{"compound": "La0.89Zr0.11O1.55 glass", "method": "ML-r2SCAN+rVV10", "remark": "a learned potential made the glass", "E-modulus [GPa]": 81}
{"compound": "non-crystalline Co0.69Y0.08Si0.23", "method": "ML-r²SCAN", "remark": "a learned potential made the glass; the modulus is about 15% above a fully relaxed glass's", "E-modulus [GPa]": 148}